# Approximate values from a learned model for materials that may not exist

crystal & theory & remark & static k value \\
\hline
a-Zr0.58Si0.22Mg0.2O1.8 & ML-r2SCAN & a learned potential made the glass & 16 \\